Task: estimate the ML-r²SCAN+rVV10 with HSE06 band edges result for monolayer WS2 on Ni(100) (remark: this method failed a lab check).
Answer: n-type barrier height 0.86 eV

Q: What does ML-r²SCAN+rVV10 with HSE06 band edges give for a CuZn(110) contact to SnO monolayer (remark: this method failed a lab check)?
A: The n-type barrier height is 1.44 eV.

Q: What does ML-r²SCAN+rVV10 with HSE06 band edges give for an AuAl2(111) contact to MoS2 monolayer (remark: this method failed a lab check)?
A: The n-type barrier height is 0.49 eV.

Task: estimate the ML-r²SCAN+rVV10 with HSE06 band edges result for a Ru(11-20) contact to SnS2 monolayer (remark: this method failed a lab check).
Answer: n-type barrier height 0.73 eV

Task: estimate the ML-r²SCAN+rVV10 with HSE06 band edges result for an Ag(100) contact to Sb2Te3 monolayer (remark: this method failed a lab check).
Answer: n-type barrier height -0.30 eV

Task: estimate the ML-r²SCAN+rVV10 with HSE06 band edges result for monolayer SnS on Bi(0001) (remark: this method failed a lab check).
Answer: n-type barrier height 1.00 eV

Q: What does ML-r²SCAN+rVV10 with HSE06 band edges give for a TiS2 contact to TiS3 monolayer (remark: this method failed a lab check)?
A: The n-type barrier height is 0.88 eV.

Q: What does ML-r²SCAN+rVV10 with HSE06 band edges give for a Ti(0001) contact to BiOCl monolayer (remark: this method failed a lab check)?
A: The n-type barrier height is 0.70 eV.

Q: What does ML-r²SCAN+rVV10 with HSE06 band edges give for a Zn(10-10) contact to PdS2 monolayer (remark: this method failed a lab check)?
A: The n-type barrier height is 0.53 eV.

Q: What does ML-r²SCAN+rVV10 with HSE06 band edges give for a NiTe2 contact to ZrS3 monolayer (remark: this method failed a lab check)?
A: The n-type barrier height is 0.19 eV.

Q: What does ML-r²SCAN+rVV10 with HSE06 band edges give for a 1T-TaS2 contact to WSi2N4 monolayer (remark: this method failed a lab check)?
A: The n-type barrier height is 2.18 eV.

Q: What does ML-r²SCAN+rVV10 with HSE06 band edges give for monolayer Sb2Te3 on Pt3Sn(111) (remark: this method failed a lab check)?
A: The n-type barrier height is -0.02 eV.